La₆CP₂Se₃ [C2/m, monoclinic], (201̄) surface plane / ML-r2SCAN / specific surface energy: 0.8 J m-2
amorphous La₀.₈Ta₀.₂O₁.₇/Ga₂AsP interface / ML-r²SCAN with hybrid band edges (remark: a learned potential made the glass; this method failed a lab check) / conduction-band edge of La₀.₈Ta₀.₂O₁.₇ above that of Ga₂AsP: 1.6 eV